{"formula": "sodium iron bromide (Na3FeBr5)", "sg": "I4/mcm", "xc": "ML-hybrid DFT (HSE06)", "electronic permittivity": 3.05}